Estimated by a model fitted to DFT

According to ML-predicted r2SCAN+rVV10, the TiIr₃(110)/GdAlO₃(001) interface (remark: this method failed a lab check: work of separation) has a work per unit area to separate the interface into two free surfaces of 3.07 J/m2.

According to ML-predicted r2SCAN+rVV10, the Zr₅Si₃(101̄0)/Li₂Te(110) interface (remark: this method failed a lab check: work of separation) has a work per unit area to separate the interface into two free surfaces of 1.41 J/m2.

At the ML-predicted r2SCAN+rVV10 level, the MgPd(100)/Ti₃AlC₂(0001) interface shows a work per unit area to separate the interface into two free surfaces of 4.08 J/m2.

At the ML-predicted r2SCAN+rVV10 level, the Sm₂O₂Se(011̄1)/AlGaN₂(010) [wurtzite (10-10)] interface shows a work per unit area to separate the interface into two free surfaces of 1.21 J/m2.

According to ML-predicted r2SCAN+rVV10, the NiB(010)/cubic PbTiO₃(100) interface (remark: this method failed a lab check: work of separation) has a work per unit area to separate the interface into two free surfaces of 1.08 J/m2.

According to ML-predicted r2SCAN+rVV10, the GaAs(110)/Sr₂TiO₄(001) interface has a work per unit area to separate the interface into two free surfaces of 0.5 J/m2.

At the ML-predicted r2SCAN+rVV10 level, the LaZn(110)/CaNb₂O₆(100) interface (remark: this method failed a lab check: work of separation) shows a work per unit area to separate the interface into two free surfaces of 1.52 J/m2.

According to ML-predicted r2SCAN+rVV10, Pm-3m YZn(110) on Pnma Ir2Si(100) has a work per unit area to separate the interface into two free surfaces of 4.34 J/m2.

At the ML-predicted r2SCAN+rVV10 level, the PdGa(100)/Nb₄N₅(001) interface shows a work per unit area to separate the interface into two free surfaces of 1.69 J/m2.

At the ML-predicted r2SCAN+rVV10 level, the interface between Sr(001) and O-terminated PtCoO₂(011̄1) (remark: this method has passed no lab check, and failed one on pairs that react) shows a reversible work per unit area to separate the interface into two free surfaces of 2.84 J/m2.

At the ML-predicted r2SCAN+rVV10 level, the TaO₂(110)/ZrS₂(0001) interface (remark: this method failed a lab check: work of separation) shows a work per unit area to separate the interface into two free surfaces of 0.49 J/m2.

According to ML-predicted r2SCAN+rVV10, the CuGaS₂(110)/SrCeN₂(101̄4) interface has a work per unit area to separate the interface into two free surfaces of 1.13 J/m2.

According to ML-predicted r2SCAN+rVV10, the interface between Mg(0001) and TaSi₂(0001) (remark: this method has passed no lab check, and failed one on pairs that react) has a reversible work per unit area to separate the interface into two free surfaces of 2.16 J/m2.

According to ML-predicted r2SCAN+rVV10, Au(111) on MoO2(−101) (tugarinovite structure) (remark: this method has passed no lab check, and failed one on pairs that react) has a reversible work per unit area to separate the interface into two free surfaces of 0.58 J/m2.

At the ML-predicted r2SCAN+rVV10 level, the YGe₃(001)/Al(111) interface shows a work per unit area to separate the interface into two free surfaces of 1.61 J/m2.

According to ML-predicted r2SCAN+rVV10, the ScGe₂(021)/tetragonal BaTiO₃(100) interface (remark: this method failed a lab check: work of separation) has a work per unit area to separate the interface into two free surfaces of 1.39 J/m2.

At the ML-predicted r2SCAN+rVV10 level, the Pd(100)/Mo₃Al₂C(100) interface shows a work per unit area to separate the interface into two free surfaces of 4.45 J/m2.

According to ML-predicted r2SCAN+rVV10, I4/mmm WSi2(101) on P63/mmc Ru(10-11) has a work per unit area to separate the interface into two free surfaces of 5.07 J/m2.

At the ML-predicted r2SCAN+rVV10 level, Pnma NiGe(001) on P63/mmc AuSn(10-10) shows a work per unit area to separate the interface into two free surfaces of 1.64 J/m2.

At the ML-predicted r2SCAN+rVV10 level, the Ni(110)/SiO₂(100) (P4₁2₁2) interface (remark: this method failed a lab check: work of separation) shows a work per unit area to separate the interface into two free surfaces of 2.54 J/m2.

According to ML-predicted r2SCAN+rVV10, C2 Ni5Ge3(100) on P6/mmm SrPd5(0001) has a work per unit area to separate the interface into two free surfaces of 3.4 J/m2.

At the ML-predicted r2SCAN+rVV10 level, RuAl(110) on ZrSiO4(100) (zircon structure) (remark: this method failed a lab check: a work of adhesion's change between two substrates) shows a reversible work per unit area to separate the interface into two free surfaces of 1.08 J/m2.

According to ML-predicted r2SCAN+rVV10, the MnAs(101̄0)/Y₃Ge₄(001) interface has a work per unit area to separate the interface into two free surfaces of 1.61 J/m2.

At the ML-predicted r2SCAN+rVV10 level, the Mn₂Au(103)/RbLuSe₂(0001) interface (remark: this method failed a lab check: work of separation) shows a work per unit area to separate the interface into two free surfaces of 0.28 J/m2.